Values estimated by a neural network for known or invented materials

When SrTiOF4 in Pbcm (absolute temperature 300 K) is calculated with ML-DFT-r2SCAN, the isotopically pure lattice thermal conductivity is 1.82 W/(m K).
When lithium rhenate(VII) (LiReO4) in P3121 (absolute temperature 300 K) is calculated with ML-DFT-r2SCAN, the isotopically pure lattice thermal conductivity is 0.92 W/(m K).
We ran ML-DFT-r2SCAN on Cs2PdF4 in P4/mmm and found that its mean lattice thermal conductivity with one isotope of each element at 300 K by the Boltzmann equation in r2SCAN is 0.86 W/(m K).
We ran ML-r²SCAN+U on CrV3O6 in Ia-3 (absolute temperature 300 K) and found that its isotopically pure lattice thermal conductivity is 17.5 W/(m K).